Learned estimates of DFT results for real and hypothetical materials (not first-principles results)

| Formula | Space group | System | Functional | Remark | Result |
|---|---|---|---|---|---|
| CoCr$_4$Pd$_3$Se$_{10}$ | P1 | - | ML-r2SCAN meta-GGA | - | bulk modulus 70 GPa |
| SrGa2Se4 | I422 | - | ML-HSE06 hybrid DFT | - | ion-clamped dielectric constant 5.68 |
| (331) FeLaPd$_2$ surface | Fm-3m | - | ML-r2SCAN meta-GGA | - | γ$_{surf}$ 0.79 J/m² |
| glassy Ga$_2$O$_3$-Ta$_2$O$_5$-SiO$_2$ (24.6 mol% SiO$_2$ and 22.8 mol% Ta$_2$O$_5$, balance Ga$_2$O$_3$) | - | - | ML-r²SCAN+rVV10 | a learned potential made the glass | density 5.49 g/cm^3 |
| Cu$_4$Mg$_3$ | R3m | - | ML-r2SCAN meta-GGA | - | bulk modulus 86 GPa |
| amorphous Ga80Ba20 oxide | - | - | ML-r²SCAN+rVV10 | a learned potential made the glass | elastic modulus 79 GPa |
| (111) AlCuSc$_2$ surface | Fm-3m | - | ML-r2SCAN meta-GGA | - | work function 3.14 eV |
| glassy MgO-TiO$_2$ (39 mol% TiO$_2$, balance MgO) | - | - | ML-r²SCAN with HSE06's shift | a learned potential made the glass; this method failed a lab check | estimated optical gap E$_{opt}$ from Tauc extrapolation 4.41 eV |
| WSi$_2$(110)/single-layer PtS$_2$ contact | - | - | ML-r²SCAN+rVV10 with HSE06 band edges | this method failed a lab check | Schottky barrier to the conduction band 1.09 eV |
| Ca$_{10}$IrPu$_2$Zn$_4$ | Cmmm | neutral V$_{\mathrm{Ir}}$ center, Ir-rich growth conditions | ML-r2SCAN meta-GGA | - | formation energy E$_f$ 2.04 eV |
| Cu6As4S9 | P1 | Cu vacancy, in the growth that favours it most | ML-r²SCAN with HSE06 band edges | further charges may be stable | E$_{form}$ (E$_F$ at midgap) -0.18 eV |
| BaMoO$_4$ | P-4m2 | - | ML-r²SCAN+U | - | shear modulus 17.6 GPa |